Calculated results with some random noise added

## 4H-SiC, P_C substitutional defect adjacent to As occupying one Si site
approximate HSE06 results
remark: As_Si–P_C(+2) can rearrange into a lower defect; As_Si–P_C(0) can rearrange into a lower defect
transition level below conduction band (+2/0): 0.2 eV

## cubic In2O3, H atom at an interstitial site paired with an O_i interstitial
approximate HSE06 results
distance of the +2/+1 level below the conduction band: 2.07 eV

## HfO2 in Pca21, C at a site normally held by O directly beside substitutional N on the O site
approximate HSE06 results
charge transition level (-1/-3) below the conduction band minimum: 2.25 eV